tetragonal NaLi3TiO4 (space group I41/a), oxygen self-interstitial, at the defect's most favorable μ limit
functional: ML-r2SCAN with HSE06 band edges
remark: further charges may be stable
defect formation energy with E_F halfway between the VBM and CBM: 1.7 eV

triclinic C22H44N2O4 (space group P-1), interstitial sodium atom
functional: an ML model of the study of a defect (r2SCAN, against HSE06's band edges)
remark: further charges may be stable
defect formation energy for a midgap Fermi level, minimized over the allowed atomic chemical potentials: 1.3 eV

orthorhombic lithium manganate(V) (space group Pmn21), oxygen self-interstitial, at the defect's most favorable μ limit
functional: ML-r2SCAN with HSE06 band edges
remark: further charges may be stable
defect formation energy with E_F halfway between the VBM and CBM: 2.6 eV

monoclinic AgCdInSe3 (space group Cm), fluorine-on-selenium substitution, at the defect's most favorable μ limit
functional: ML-r2SCAN+rVV10 with HSE06 band edges
remark: further charges may be stable
defect formation energy with E_F halfway between the VBM and CBM: 1.1 eV

cubic Ba2AlSbO6 (space group Fm-3m), potassium-on-barium substitution
functional: an ML model of the study of a defect (r2SCAN, against HSE06's band edges, with one trapped carrier's self-interaction removed)
remark: further charges may be stable
defect formation energy for a midgap Fermi level, minimized over the allowed atomic chemical potentials: 0.7 eV

Sc2O3 (space group P21), interstitial Au
functional: an ML model of the study of a defect (r2SCAN+rVV10, against HSE06's band edges)
remark: further charges may be stable
defect formation energy for a midgap Fermi level, minimized over the allowed atomic chemical potentials: 5.2 eV

monoclinic CaHf2O5 (space group C2/c), calcium self-interstitial, at the defect's most favorable μ limit
functional: ML-r2SCAN with HSE06 band edges
remark: further charges may be stable
defect formation energy with E_F halfway between the VBM and CBM: -0.3 eV

tetragonal HfZr2GeO8 (space group I-42m), nitrogen-on-oxygen substitution
functional: an ML model of the study of a defect (r2SCAN, against HSE06's band edges)
remark: further charges may be stable
defect formation energy for a midgap Fermi level, minimized over the allowed atomic chemical potentials: 2.1 eV

orthorhombic In2WO6 (space group P212121), interstitial palladium atom
functional: an ML model of the study of a defect (r2SCAN, against HSE06's band edges, with one trapped carrier's self-interaction removed)
remark: further charges may be stable
defect formation energy for a midgap Fermi level, minimized over the allowed atomic chemical potentials: 1.5 eV

orthorhombic HoSeBr (space group Pmmn), interstitial palladium atom
functional: an ML model of the study of a defect (r2SCAN+rVV10, against HSE06's band edges)
remark: further charges may be stable
defect formation energy for a midgap Fermi level, minimized over the allowed atomic chemical potentials: 1.3 eV

monoclinic lanthanum orthoantimonate (space group C2/c), vacant antimony site, at the defect's most favorable μ limit
functional: ML-r2SCAN with HSE06 band edges
remark: further charges may be stable
defect formation energy with E_F halfway between the VBM and CBM: 6.0 eV

monoclinic Ag4SiS4 (space group C2), sulfur antisite on the silver site, at the defect's most favorable μ limit
functional: ML-r2SCAN+rVV10 with HSE06 band edges
remark: further charges may be stable
defect formation energy with E_F halfway between the VBM and CBM: 1.1 eV

triclinic Sb2MoO8 (space group P1), interstitial hydrogen atom, at the defect's most favorable μ limit
functional: ML-r2SCAN with HSE06 band edges
remark: further charges may be stable
defect formation energy with E_F halfway between the VBM and CBM: -0.7 eV

trigonal AcH2I (space group P-3m1), phosphorus-on-iodine substitution
functional: an ML model of the study of a defect (r2SCAN+rVV10, against HSE06's band edges)
remark: further charges may be stable
defect formation energy for a midgap Fermi level, minimized over the allowed atomic chemical potentials: 3.8 eV

cubic Ca6SnO8 (space group Fm-3m), hydrogen-on-oxygen substitution, at the defect's most favorable μ limit
functional: ML-r2SCAN with HSE06 band edges
remark: further charges may be stable
defect formation energy with E_F halfway between the VBM and CBM: 1.1 eV

GeO2 (space group P42/mnm), interstitial Ge, in the growth that favours it most
functional: ML-r2SCAN with HSE06 band edges
remark: further charges may be stable
defect formation energy with E_F halfway between the VBM and CBM: 3.2 eV